Approximate values from a learned model for materials that may not exist (not simulated directly):

Task: estimate the ML-HSE06+SOC result for the In0.125Al0.375Ga0.5As/InP0.1875As0.8125 interface on GaAs(001) (remark: this method failed a lab check).
Answer: electron barrier from the first layer into the second -0.7 eV

Task: estimate the ML-r2SCAN result for BaSr4Zr2N6 (Amm2, No. 38).
Answer: mean electron effective mass 0.5 m_e

Task: estimate the ML model of a dielectric-dependent hybrid+SOC result for the Y0.5Bi0.5Al0.5Lu0.5O3/Pb0.5Ba0.5TiO3 interface on NdGaO3(001) (remark: this method failed a lab check).
Answer: electron barrier from the first layer into the second -1.7 eV

Q: What does ML-r2SCAN give for a neutral Zn vacancy (VZn) in LaZnSi (P6_3/mmc, No. 194) (Zn-rich)?
A: The formation energy is 1.4 eV.